These notes report only estimates from a machine-learned model of what the named methods would give, not calculations or measurements. Some random noise has been added.

The binding energy of the complex for neutral defects (positive = bound) that estimated HSE06 assigns to a nearest-neighbor Li_Si–Mnᵢ pair in 4H-SiC is about 5.27 eV.
In estimated HSE06, the pairing energy (> 0 is attractive) for neutral pair from neutral constituents associated with a complex of the Pt interstitial and substitutional vanadium in α-Ge is 1.30 eV.
Based on estimated HSE06, the binding energy (positive if they attract) (between neutral defects) for Ge on Si's site next to N on Si's site in diamond cubic Si (Fd-3m) is estimated at 0.5 eV.
Entry for a complex of H in an interstitial position and a Sc dopant on a Ge site (H_i–Sc_Ge) in zincblende Si0.5Ge0.5 (atomically ordered alloy): estimated HSE06 Eb (neutral pair from neutral constituents, energy cost of separating the pair) = 2.28 eV.
For the relaxed adhesion energy (work per area to split the interface, minimized over which surface keeps the impurity) of Sn(100) deposited over sulfur at a coverage of 0.60 ML on AlF3(01-12) (remark: not checked against measurements), estimated r2SCAN yields 0.3 J m-2.
Within the estimated r²SCAN+rVV10 approximation, the work of separation after relaxation for the Pt(001)/Re-terminated ReB2(0001) interface after the addition of 8.0e14 boron atoms per square centimetre (remark: this method has passed no lab check, and failed one on pairs that react) takes the value about 4.97 J m-2.
With the estimated r²SCAN+rVV10 functional, the relaxed separation work (lower of the values for leaving the impurity on the film or on the substrate) for Re(0001) bonded to ZnO(10-10) with 11.9 atoms of nitrogen per square nanometre in between (remark: this method failed a lab check: a work of adhesion's change between two substrates) works out to 0.6 J m-2.
For reference, the estimated HSE06 E_bind for neutral defects (energy cost of separating the pair) for the scandium-ruthenium pair (Sc_i–Ru_Ge) in zinc blende Si0.5Ge0.5 (alloy with ordered site occupancy) is 1.54 eV.
Within estimated r2SCAN, the work of separation for the Al(111)/β-silicon nitride-structured Si3N4(10-10) interface with boron at an areal density of 7.9 nm^-2 (remark: not checked against measurements) comes to 2.1 J m-2.
Estimated r2SCAN | Hf-terminated SrHfO3(101) coated with Mo(110), with 3.0 hydrogen atoms per square nanometre at the boundary (remark: not checked against measurements) | work of separation | 0.9 J m-2
